Rough figures, taken from calculations and perturbed at random

Compound	Symmetry	Case	Functional	Remark	Result
monoclinic ZrO2	-	complex of calcium at the zirconium position and calcium at the zirconium position	approximate DFT-HSE06	the host may rearrange around Ca_Zr–Ca_Zr(0); the host may rearrange around Ca_Zr(0)	pair binding energy for neutral pair from neutral constituents (energy cost of separating the pair) 0.33 eV
ferroelectric orthorhombic HfO2	-	complex of scandium at the hafnium position and aluminum at the hafnium position	approximate DFT-HSE06	the host may rearrange around Al_Hf–Sc_Hf(0)	pair binding energy for neutral pair from neutral constituents (energy cost of separating the pair) 1.45 eV
cubic In2O3	-	complex of magnesium at the indium position and hafnium at the indium position	approximate DFT-HSE06	-	pair binding energy for EF at the CBM (energy cost of separating the pair) 0.26 eV
AlN	-	complex of yttrium at the aluminum position and boron at the aluminum position	approximate DFT-HSE06	-	pair binding energy for EF at the CBM (energy cost of separating the pair) 0.32 eV
zinc-blende SiC	-	complex of a vacancy on the silicon sublattice and oxygen at the carbon position	approximate DFT-HSE06	-	(0/+1) level relative to the valence band maximum 0.9 eV
alpha-quartz SiO2	P3_221	complex of a vacancy on the oxygen sublattice and carbon at the oxygen position	approximate DFT-HSE06	the host may rearrange around C_O–v_O(+4); C_O–v_O(+4) may not be converged	pair binding energy for C(O)⁺² + V(O)⁺² ⇌ (C(O)–V(O))⁺⁴ (energy cost of separating the pair) -2.38 eV
Si	-	vacancy	approximate DFT-HSE06	the host may rearrange around v_Si(-2)	(-2/-1) level relative to the valence band maximum 1.33 eV
GaN	-	complex of zinc at the gallium position and iron at the gallium position	approximate DFT-HSE06	-	pair binding energy for neutral pair from neutral constituents (energy cost of separating the pair) 0 eV
rutile SnO2	P4_2/mnm	calcium at the tin position	approximate DFT-HSE06	-	(0/+1) level relative to the valence band maximum 0.19 eV
GaAs	-	complex of tellurium at the arsenic position and selenium at the arsenic position	approximate DFT-HSE06	-	pair binding energy for Se(As)⁺¹ + Te(As)⁺¹ ⇌ (Se(As)–Te(As))⁺² (energy cost of separating the pair) -0.21 eV
alpha-Al2O3	R-3c	Ga on Al's site next to La on Al's site	approximate DFT-HSE06	-	(-2/0) level relative to the valence band maximum 7.74 eV
BN	P63/mmc	C migration by the interstitial mechanism, hexagonal, charge -2	approximate DFT-r2SCAN	-	barrier to migration along the (0 0 1) plane 0.72 eV